Q: What does ML-r²SCAN give for Ca4Se6N12S (I-43m, cubic) (remark: without LO-TO splitting)?
A: The maximum zone-center phonon frequency (no LO-TO splitting) is 1438 cm^-1.